Surrogate-model predictions

## film of Pm-3m FeCo (110) on I4/mcm Co₂B (101)
ML-r2SCAN+rVV10 results
work of separation per unit area: 4.21 J m-2

## film of P2₁/c Co₂Al₉ (101) on Pmn2₁ Cu₃AsS₄ (010)
ML-r2SCAN+rVV10 results
remark: this method failed a lab check: work of separation
work of separation per unit area: 2.24 J m-2

## film of Fm-3m CoSi₂ (110) on Fm-3m SrO (100)
ML-r2SCAN+rVV10 results
remark: this method failed a lab check: work of separation
work of separation per unit area: 0.77 J m-2

## film of P6₃/mcm Hf₅Si₃ (10-10) on R-3c LaCuO₃ (11-20)
ML-r2SCAN+rVV10 results
work of separation per unit area: 7.07 J m-2

## film of I-42d MgGeAs₂ (100) on P4mm BaTiO₃ (100)
ML-r2SCAN+rVV10 results
work of separation per unit area: 1.43 J m-2

## P6/mmm MgB2(10-11) on Fm-3m Ir(100)
ML-r2SCAN+rVV10 results
work of separation per unit area: 4.43 J m-2

## film of P6₃/mmc Tl (10-10) on Pnma MoO₃ (100)
ML-r2SCAN+rVV10 results
remark: this method failed a lab check: work of separation
work of separation per unit area: 0.73 J m-2

## Pm-3m VIr3(111) on Pm-3m ScRh3(100)
ML-r2SCAN+rVV10 results
work of separation per unit area: 4.94 J m-2

## film of P6₃/mmc PtSn (10-10) on I4/mcm Ni₂B (211)
ML-r2SCAN+rVV10 results
work of separation per unit area: 2.34 J m-2

## interface between Cu (111) and VSi₂ (11−21) (C40 type)
ML-r2SCAN+rVV10 results
remark: this method has passed no lab check, and failed one on pairs that react
interface separation energy: 3.2 J m-2

## Fddd TiSi2(001) on P63mc CdBr2(0001) [4H polytype]
ML-r2SCAN+rVV10 results
remark: this method failed a lab check: work of separation
work of separation per unit area: 0.38 J m-2

## film of Cmcm Al₂TiO₅ (011) on Pnma Ca₂GeO₄ (100)
ML-r2SCAN+rVV10 results
work of separation per unit area: 0.91 J m-2